Surrogate-model predictions

formula	symmetry	case	method	remark	result
α-quartz germanium dioxide	P3_121, #152	complex formed by a tin-on-germanium substitution and vanadium at an interstitial site	ML-HSE06	-	binding energy (positive if they attract) (Sn_Ge(0) + vanadium_i(+1) → Sn_Ge–vanadium_i(+1)) 0.3 eV
bixbyite Sc2O3	-	N substituting for O beside Li in place of one Sc atom	ML-HSE06	shallow levels aren't counted	+4/+3 thermodynamic level below the CBM 5.17 eV
wurtzite ZnO	-	vacancy-assisted Te on O sites (with V_O) in the +2 charge state	ML-r2SCAN	-	migration enthalpy 2.13 eV
HfO2	Pca21	Ba_Hf-C_i pair	ML-predicted HSE06	-	equilibrium binding energy at the conduction band's bottom -0.11 eV
monoclinic ZrO2	-	Al on Zr's site next to Zn on Zr's site	ML-HSE06	shallow levels aren't counted	depth of the -1/-3 level below the CBM 3.42 eV
hexagonal La2O3	-	Si_int^-2	ML-estimated HSE06	-	migration enthalpy 1.15 eV
hafnon, HfSiO4	-	+3 state of diffusing Au interstitials	ML-predicted r2SCAN	-	migration enthalpy 0.9 eV
α-Al2O3	-	Mg_Al substitutional defect in the first coordination shell of Br substituting for O	ML-predicted HSE06	-	binding energy (attraction positive) for Br_O(+2) + Mg_Al(+1) → Br_O–Mg_Al(+3) 1.07 eV
cubic BN	-	C on N's site next to Cd on B's site	ML-estimated HSE06	-	binding energy (positive if they attract) (between neutral defects) 1.47 eV
GaSb	F-43m	F on interstitial sites in the -1 charge state, zinc-blende	ML-estimated r2SCAN	-	migration barrier 0.97 eV
zinc-blende GaAs	-	Fe on Ga's site next to a vacancy of As	ML-estimated HSE06	shallow levels aren't counted	+2/0 level relative to the VBM 0.19 eV
alpha-GaN	-	Li on Ga's site next to Ti on Ga's site	surrogate HSE06	-	binding energy (positive if they attract) (Fermi level at the conduction band's bottom) 0.92 eV
α-quartz SiO2	-	nearest-neighbor pair of a Ga_O substitution and arsenic substituting for silicon	estimated HSE06	-	complex binding energy for total charge +1 2.71 eV
β-Si3N4	P63/m	Zn on Si's site next to a vacancy of Si	ML-HSE06	shallow levels aren't counted	-4/-5 ionization level above the VBM 3.63 eV
zinc-blende GaP	-	nearest-neighbor pair of substitutional Na on the Ga sublattice and C on the Ga site	ML-HSE06	-	binding energy (positive if they attract) (C_Ga(+1) + Na_Ga(0) → C_Ga–Na_Ga(+1)) 1.07 eV
wurtzite AlN	-	interstitial Ge atom in the +2 charge state	ML-predicted r2SCAN	-	migration barrier 1.04 eV
diamond (C)	-	Be replacing a C atom next to a Li atom at an interstitial site	estimated HSE06	shallow levels aren't counted	transition level above valence band (0/-1) 1.23 eV
beta-Ga2O3	C2/m	nearest-neighbor pair of a Co atom at an interstitial site and a Mo atom occupying a Ga site	ML-HSE06	shallow levels aren't counted	location of ε(+3/+2) above the valence band edge 2.01 eV
CaF2	Fm-3m	Nb_Ca-V_Ca pair with charge +1, fluorite-type	estimated HSE06	-	rate-limiting migration barrier 2.87 eV
4H-SiC	-	complex of C on the Si site and a Cu atom at an interstitial site	ML-estimated HSE06	-	stabilization energy of the pair in C_Si(0) + Cu_i(0) → C_Si–Cu_i(0) 1.55 eV
crystalline InGaZnO4, with Ga and Zn ordered in rows	-	Ta occupying one In site directly beside La on the In sublattice	ML-estimated HSE06	-	fixed-charge binding energy (q = +2) 0.19 eV
LaAlO3	-	diffusing In interstitials in the +1 charge state, rhombohedral	estimated r2SCAN	-	long-range migration barrier 1.08 eV
rock-salt MgO	-	In atom occupying a Mg site paired with an O vacancy	surrogate HSE06	shallow levels aren't counted	+1/0 level, VBM-referenced 5.75 eV
rutile (TiO2)	-	pair made of a Ga-for-Ti substitution and the vanadium interstitial	estimated HSE06	-	binding energy (positive if they attract) (Ga_Ti(-1) + vanadium_i(+2) → Ga_Ti–vanadium_i(+1)) 0.41 eV
Si	-	substitutional As on the Si sublattice diffusing with a Si vacancy, q = +1, diamond-cubic	ML-estimated r2SCAN	-	migration barrier 1.07 eV
Hf0.5Zr0.5O2 in hafnia's polar orthorhombic form, with Hf and Zr in alternate (001) planes	-	Y on Zr's site next to interstitial O	estimated HSE06	-	energy lowering upon pairing, Y_Zr(-1) + O_i(0) → Y_Zr–O_i(-1) 0.27 eV
zircon, ZrSiO4	-	Fe in place of one Zr atom paired with Y at a Zr site	estimated HSE06	-	binding energy with pair and constituents neutral 0.87 eV
bixbyite Y2O3	-	nearest-neighbor pair of interstitial H and Cl on the O site	estimated HSE06	-	binding energy of the complex formed via Cl_O(0) + H_i(-1) → Cl_O–H_i(-1) 0.22 eV
bulk 2H-MoS2	-	nearest-neighbor pair of a Zr_Mo substitution and Ti substituting for Mo	estimated HSE06	-	binding energy (positive if they attract) (between neutral defects) 0.3 eV
diamond-cubic Ge	Fd-3m	first-neighbour pair formed by Ca substituting for Ge and a single Ge vacancy	ML-estimated HSE06	-	stabilization energy of the pair in Ca_Ge(0) + v_Ge(-1) → Ca_Ge–v_Ge(-1) 2.51 eV
SiGe, ordered as zinc blende (the real alloy is random)	-	mobile interstitial Re with charge 0	ML-predicted HSE06	-	hopping barrier for long-range diffusion 1.32 eV